# ML estimates for known or invented materials

Task: estimate the ML-DFT-r2SCAN result for Ag3PSe4 (space group Pmn21).
Answer: static k value 11

Q: What does ML-HSEsol give for CoSi3P3 (space group P2_1)?
A: The ε_∞ is 15.

Q: What does ML-DFT-HSE06 give for Ba2YReO6 (space group Fm-3m)?
A: The predicted E_gap is 0.6 eV.

Task: estimate the ML-DFT-r2SCAN result for Co/Si site exchange in HfCoSi (space group I-43d) (charge: 0).
Answer: E_f (close antisite pair) 2.5 eV